Calculated results with some random noise added

A-La2O3, silicon on the lanthanum site | approximate HSE06 | +1/-1 level, VBM-referenced 4.72 eV